Machine-learning estimates, not calculations

| formula | method | remark | work of separation [J/m²] |
|---|---|---|---|
| CsCl-type YbIn(110) on top of orthorhombic Au2O3(010) | ML-estimated r2SCAN+rVV10 | this method failed a lab check: work of separation | 4.46 |
| R-3c AlF3(10-11) on F-43m AlSb(111)B | ML-estimated r2SCAN+rVV10 | - | 0.36 |
| cubic InSb(110) on top of cubic ScPtSb(100) | ML-estimated r2SCAN+rVV10 | - | 1.14 |
| bcc Li(100) on top of cubic ZrRh3(100) | ML-estimated r2SCAN+rVV10 | - | 2.94 |